Estimates, from a fitted model

For each compound: ML-estimated shear sound velocity [km/sec]; ML-estimated Debye temperature Θ_D [K]; ML-estimated melting point [K]
Ti2CS0.98Se0.02: 5.2 759 2700
Nd2BrCN3: 2.28 271 1600
Fe2Se3 (R-3): 1.82 218 1100
Ag2Se0.96S0.04: 1.21 152 1100
Sr2Zn0.9Cd0.1Sb2: 2.14 225 1400
MgBi (Pbca): 1.62 167 720
Ca2Sb2Zn: 2.37 255 1400
Ti2AlC0.7N0.3: 5.4 703 2300